Estimated by a model fitted to DFT

When Nb_i migration in ordered Si0.5Ge0.5 (space group F-43m) (ordered zinc-blende, q=+2) is calculated with ML-estimated r2SCAN, the migration barrier is 2.03 eV.
We ran ML-estimated HSE06 on the Mn–Mg complex (Mn_Hf–Mg_Zr) in ordered Hf0.5Zr0.5O2 (space group Pc) (an ordered alloy) and found that its binding energy (isolated defects minus complex) for (Mg_Zr-Mn_Hf)[3-] formed from Mg_Zr[2-] + Mn_Hf[1-] is -0.11 eV.
We ran ML-predicted HSE06 on the Cu–W complex (Cu_i–W_Y) in cubic yttrium oxide (remark: shallow levels aren't counted) and found that its transition level ε(0/1-) measured from the VBM is 4.72 eV.
When the Sc–N complex (Sc_Zn–N_O) in B4 zinc oxide is calculated with estimated HSE06, the binding energy (isolated defects minus complex) for (N_O-Sc_Zn)[1+] formed from N_O[0] + Sc_Zn[1+] is 0.07 eV.